Machine-learning estimates, not calculations

We ran ML-r2SCAN+rVV10 on zinc hexafluorostannate (01-12) (R-3) with a copper indium sulfide (101) (I-42d) overlayer and found that its work of separation is 0.55 J/m².
We ran ML-r2SCAN+rVV10 on I41/amd Mo2N(001) on I4/m Nb4N5(100) and found that its work of separation is 2.42 J/m².
We ran ML-r2SCAN+rVV10 on titanium cobalt antimonide (110) (F-43m) with a magnesium orthogermanate (110) (Fd-3m) overlayer and found that its work of separation is 2.32 J/m².
We ran ML-r2SCAN+rVV10 on cobalt (0001) deposited on gallium oxide (0001) (corundum type) (remark: this method failed a lab check: a work of adhesion's change between two substrates) and found that its work of separation is 1.31 J/m².
We ran ML-r2SCAN+rVV10 on CuAu3 (100) (Pm-3m) with an aluminum (100) (Fm-3m) overlayer and found that its work of separation is 3.46 J/m².
We ran ML-r2SCAN+rVV10 on Pm-3m TiRu(111) on P63mc AlN(10-10) (remark: this method failed a lab check: work of separation) and found that its work of separation is 2.51 J/m².
When ScAuSn (110) (F-43m) with a Nb2AlC (10-10) (P6_3/mmc) overlayer is calculated with ML-r2SCAN+rVV10 (remark: this method failed a lab check: work of separation), the work of separation is 2.18 J/m².
We ran ML-r2SCAN+rVV10 on Pm-3m YAg(110) on Pnnm Zr2Se(110) and found that its work of separation is 2.15 J/m².